Output of a DFT surrogate for known or invented materials.

formula, space group, case, functional, remark, energy of formation for net charge 0 with the electron chemical potential at the VBM [eV]
SrZnO2, Pnma, "Li on Sr's site, in the growth that favours it most", ML-r2SCAN with HSE06 band edges, further charges may be stable, 2.0
Ca₅GeP₂, "P6₃/mmc, no. 194", "phosphorus-on-germanium antisite defect, growth conditions most conducive to defect formation", ML-r2SCAN+rVV10 with HSE06 band edges, further charges may be stable, 0.5
Zn2TeSe, R3m, "N on Te's site, in the growth that favours it most", ML-r2SCAN+rVV10 with HSE06 band edges, further charges may be stable, 2.1
BaZr₄O₉, "P321, no. 150", "copper incorporated on the zirconium sublattice, growth conditions most conducive to defect formation", ML-r2SCAN with HSE06 band edges, further charges may be stable, 2.5
Bi₆Sb₄Se₁₀O₅, "Cc, no. 9", "missing bismuth atom, growth conditions most conducive to defect formation", ML-r2SCAN+rVV10 with HSE06 band edges, further charges may be stable, 1.7
kesterite Cu₂BeSnSe₄, -, "chromium incorporated on the copper sublattice, growth conditions most conducive to defect formation", ML-r2SCAN with HSE06 band edges, further charges may be stable, 1.6
Cu₃VTe₄, "P4̄3m, no. 215", "palladium incorporated on the vanadium sublattice, growth conditions most conducive to defect formation", ML-r2SCAN+rVV10 with HSE06 band edges, further charges may be stable, 1.3
Ce₂Nd₃Mo₂O₁₄, "I4₁/acd, no. 142", "nitrogen incorporated on the oxygen sublattice, growth conditions most conducive to defect formation", ML-r2SCAN with HSE06 band edges, further charges may be stable, 2.3
ZrTiO4, P2/c, "Nb on Zr's site, in the growth that favours it most", ML-r2SCAN with HSE06 band edges, further charges may be stable, 1.1
BaMoO₄, "I4₁/a, no. 88", "actinium incorporated on the oxygen sublattice, growth conditions most conducive to defect formation", ML-r2SCAN with HSE06 band edges, further charges may be stable, 4.6
HgMgTeSe, "R3m, no. 160", "lithium incorporated on the magnesium sublattice, growth conditions most conducive to defect formation", ML-r2SCAN+rVV10 with HSE06 band edges, further charges may be stable, 0.6
Sr₂CaAs₂, "Pbcn, no. 60", "silicon incorporated on the strontium sublattice, growth conditions most conducive to defect formation", ML-r2SCAN with HSE06 band edges, further charges may be stable, 2.3